Estimates, from a fitted model

For each compound: ML-estimated volume per atom [Å³]; ML-estimated bulk modulus [GPa]; ML-estimated modulus of rigidity [gigapascals]; ML-estimated highest phonon frequency [cm⁻¹]; ML-estimated Debye temperature [K]
LaY4BiRu4O17, 12.61 170 70 728 457
ZrH2SO6 (Pnma, #62), 11.04 60 32.1 2753 445
Yb2AsAu2 (P42/mnm), 21.5 87 29.8 180 173
BaMgCO3F2, 12.50 63 34.4 1504 386
Sm2Mn3Au9P7, 17.84 109 33.9 336 204
Mg6Te3Cl2O12, 14.43 58 33.7 825 380
CaH2N2O7, 11.04 32.4 14.6 2434 352
BaMgVGaO6, 12.97 92 50.0 904 439
KTbH2Si2SO9, 12.40 55 29.5 1923 424
Rb6Bi8As5O35, 16.47 55 28.8 857 259
Rb6Ho21Te34Br (C2/m, #12), 35.2 30.3 17.3 170 163
SrNi2Se9, 23.3 37.3 18.7 277 212
Mn3RhS, 14.26 105 59 372 335
Sr2RhSi2O6Cl3, 16.53 62 30.9 1052 345
Li3CrC6N6, 15.44 21.6 11.6 2175 291
Na2Mn2C2O7, 11.36 75 33.9 1457 463